Estimated by a model fitted to DFT

cubic Si(110) with a tetragonal MnF2(100) overlayer was studied in ML-estimated r2SCAN+rVV10, where its work of separation equals 1.36 J/m². Within ML-estimated r2SCAN+rVV10, fcc Cu(111) with a tetragonal TiSb2(112) overlayer is found to have a work of separation of 2.14 J/m². Within ML-estimated r2SCAN+rVV10, Al(111) on ZnTiO3(10−14) (ilmenite structure) (remark: this method failed a lab check: a work of adhesion's change between two substrates) is found to have a work of separation of 1.27 J/m². Ce(111) on bixbyite-type Sc2O3(110) was studied in ML-estimated r2SCAN+rVV10 (remark: this method failed a lab check: a work of adhesion's change between two substrates), where its work of separation equals 1.58 J/m². Within ML-estimated r2SCAN+rVV10, trigonal Ni2In3(01-11) with a Chevrel-phase Mo3Te4(01-12) overlayer is found to have a work of separation of 0.83 J/m². Within ML-estimated r2SCAN+rVV10, Fd-3m Pd13Te3(111) on Fm-3m ScB12(111) is found to have a work of separation of 3.5 J/m². Within ML-estimated r2SCAN+rVV10, Pm-3m MgAu(111) on P63/mmc InSe(0001) (remark: this method failed a lab check: work of separation) is found to have a work of separation of 0.54 J/m². Within ML-estimated r2SCAN+rVV10, rhombohedral MgCN2(01-12) with a L10 MnPt(001) overlayer (remark: this method failed a lab check: work of separation) is found to have a work of separation of 0.77 J/m². Rh(111) on Ta-terminated ε-Fe2N-type Ta2N(10−11) was studied in ML-estimated r2SCAN+rVV10 (remark: this method has passed no lab check, and failed one on pairs that react), where its work of separation equals 5.66 J/m². orthorhombic CaTiO3(010) with a kesterite Cu2ZnSnS4(100) overlayer was studied in ML-estimated r2SCAN+rVV10, where its work of separation equals 0.42 J/m². trigonal Hf2N2S(0001) with a monoclinic TaTe2(20-1) overlayer was studied in ML-estimated r2SCAN+rVV10 (remark: this method failed a lab check: work of separation), where its work of separation equals 0.62 J/m². rhombohedral B6As(10-11) with a cubic LiZn(110) overlayer was studied in ML-estimated r2SCAN+rVV10 (remark: this method failed a lab check: work of separation), where its work of separation equals 2.27 J/m². Within ML-estimated r2SCAN+rVV10, Pt(111) on rock salt-type KBr(110) (remark: this method failed a lab check: a work of adhesion's change between two substrates) is found to have a work of separation of 0.63 J/m². Within ML-estimated r2SCAN+rVV10, monoclinic NbAs2(10-1) with a tetragonal Ta2Ni(110) overlayer is found to have a work of separation of 3.63 J/m². P-3m1 Ta2C(10-10) on Pm-3m BaSnO3(100) was studied in ML-estimated r2SCAN+rVV10 (remark: this method failed a lab check: work of separation), where its work of separation equals 3.27 J/m². Within ML-estimated r2SCAN+rVV10, rhombohedral KLaS2(10-14) with a pyrite-type PdAs2(100) overlayer (remark: this method failed a lab check: work of separation) is found to have a work of separation of 0.65 J/m². Within ML-estimated r2SCAN+rVV10, cubic NaCl(100) with a trigonal AgScSe2(10-12) overlayer is found to have a work of separation of 0.44 J/m². rhombohedral RbLuO2(0001) with a MAX-phase Zr2InN(0001) overlayer was studied in ML-estimated r2SCAN+rVV10 (remark: this method failed a lab check: work of separation), where its work of separation equals 0.61 J/m². I4/mcm Ta2Si(101) on P6/mmm TaB2(0001) was studied in ML-estimated r2SCAN+rVV10, where its work of separation equals 4.68 J/m². loellingite FeAs2(010) with a tetragonal Sn(100) overlayer was studied in ML-estimated r2SCAN+rVV10 (remark: this method failed a lab check: work of separation), where its work of separation equals 1.12 J/m². Within ML-estimated r2SCAN+rVV10, Pm-3m Ba3SnO(110) on Im-3m Ta(110) is found to have a work of separation of 1.4 J/m². Within ML-estimated r2SCAN+rVV10, hexagonal NbB2(0001) with a rutile RuO2(110) overlayer is found to have a work of separation of 4.8 J/m². Within ML-estimated r2SCAN+rVV10, orthorhombic V6Si5(110) with a tetragonal Hf5Te4(110) overlayer is found to have a work of separation of 1.72 J/m². Ru(0001) on Mo-terminated rhombohedral MoB2-type MoB2(0001) was studied in ML-estimated r2SCAN+rVV10 (remark: this method has passed no lab check, and failed one on pairs that react), where its work of separation equals 5.48 J/m². Within ML-estimated r2SCAN+rVV10, hexagonal LaGa2(10-12) with a monoclinic CuAl(001) overlayer is found to have a work of separation of 2.48 J/m². tetragonal Mo2B(001) with a cubic Laves phase NdPt2(100) overlayer was studied in ML-estimated r2SCAN+rVV10, where its work of separation equals 4.17 J/m². Within ML-estimated r2SCAN+rVV10, Ca(001) on wolframite-type InTaO4(−111) (remark: this method failed a lab check: a work of adhesion's change between two substrates) is found to have a work of separation of 2.65 J/m². D8m V5Si3(110) with a L12 NbIr3(111) overlayer was studied in ML-estimated r2SCAN+rVV10, where its work of separation equals 5.44 J/m². Within ML-estimated r2SCAN+rVV10, Al3Sc(111) on C(111) (diamond type) (remark: this method failed its lab check) is found to have a work of separation of 1.24 J/m². rhombohedral Sb2TeSe2(0001) with a trigonal PtSe2(0001) overlayer was studied in ML-estimated r2SCAN+rVV10 (remark: this method failed a lab check: work of separation), where its work of separation equals 0.31 J/m². monoclinic Nb2Se(001) with a cubic TiRu(100) overlayer was studied in ML-estimated r2SCAN+rVV10, where its work of separation equals 2.58 J/m². tetragonal YB4(110) with a β-WP2(010) overlayer was studied in ML-estimated r2SCAN+rVV10, where its work of separation equals 2.47 J/m².